Estimates, from a fitted model

For each compound: ML-estimated bulk modulus B [GPa]; ML-estimated thermal conductivity [W/(m K)]
In1.96Cr0.04O3 (Ia-3): 180 10.4
PO2: 25 5.0
Au0.1Cu0.9Si2P3: 100 6.7
Ba3NbMoN1.275O7.225: 68 1.33
O4STi: 34 2.59
AlAg3SbAs: 67 4.07
Ti2OS: 160 7.3
Mo3Tb: 170 34.8
Mn3Zn2S8: 71 2.11
CrBa2BO5: 90 2.24
Ti2AlC0.65N0.35: 150 29.8
Zn2Dy: 68 19.8
PdSc5: 69 6.1
CsC3: 22 4.91
VY3GeO9: 140 2.56
Ti2CuS5: 90 1.83
TbNi3B0.4752P0.0048: 150 19.1
CeLiGe: 52 2.24
Ba2Tb0.8Dy0.2NbCe0.018O6.036: 140 2.24
Zn2Li: 52 76
CuAsRh: 150 8.9
AsF3: 9 1.29
Yb5Rh2O12: 160 3.53
Ho2Se3: 60 1.98
GeMo6Se8 (R-3): 57 1.62
YbCe4SrN7 (P63mc): 120 3.71
DyH3: 90 6.5
Mn8.4Fe0.6Se8: 49 2.62
GdO2: 160 5.3
Sr2Co0.8Nb0.2O4: 110 1.74
Be2Mg2SiB2O9: 160 6.4
AlTbGe (I4_1md): 90 11.3